1. cubic MgSe (F-43m): ML-r2SCAN and r2SCAN+rVV10 largest ω<sub>LO</sub> among the polar modes 339 1/cm
2. orthorhombic CdRhO(BO<sub>3</sub>) (Pnma): ML-r2SCAN largest ω<sub>LO</sub> among the polar modes 1340 1/cm
3. orthorhombic NaHoSiS<sub>4</sub> (P2<sub>1</sub>2<sub>1</sub>2<sub>1</sub>): ML-r2SCAN+rVV10 and r2SCAN largest ω<sub>LO</sub> among the polar modes 599 1/cm
4. orthorhombic Zn<sub>2</sub>TiO<sub>4</sub> (Cmmm): ML-r2SCAN largest ω<sub>LO</sub> among the polar modes 754 1/cm